Estimated by a model fitted to DFT

bcc Na(110)/rhombohedral LaAlO3(11-20) by ML-r²SCAN+rVV10 (remark: this method failed a lab check: work of separation) → interfacial work of separation 0.7 J/m²
CsCl-type LiTl(110)/cubic CdSe(110) by ML-r²SCAN+rVV10 (remark: this method failed a lab check: work of separation) → interfacial work of separation 0.88 J/m²
orthorhombic AlGaN2(100) [wurtzite (11-20)]/monoclinic Nb2O5(100) by ML-r²SCAN+rVV10 → interfacial work of separation 2.6 J/m²
P6/mmm LaCu2(10-10) on Pmmn Cu3Sn(021) by ML-r²SCAN+rVV10 → interfacial work of separation 2.59 J/m²
rutile RuO2(110)/fcc Al(100) by ML-r²SCAN+rVV10 → interfacial work of separation 3.42 J/m²
rhombohedral As(0001)/hexagonal BaAg5(0001) by ML-r²SCAN+rVV10 → interfacial work of separation 0.96 J/m²
I4/mmm Sr4As2O(101) on R-3m KLaS2(0001) by ML-r²SCAN+rVV10 → interfacial work of separation 0.67 J/m²
R-3c Ba3W2O9(01-12) on I41/amd TiO2(101) by ML-r²SCAN+rVV10 → interfacial work of separation 0.63 J/m²